Machine-learning estimates, not calculations

F4̄3m TmNiSb(110)/F4̄3m HoNiSb(110) interface by ML-estimated r2SCAN+rVV10 -> interface separation energy 2.86 J m-2
Pm3̄n Mo₃Si(111)/P6₃/mmc Al₅C₃N(0001) interface by ML-estimated r2SCAN+rVV10 (remark: this method failed a lab check: work of separation) -> interface separation energy 2.8 J m-2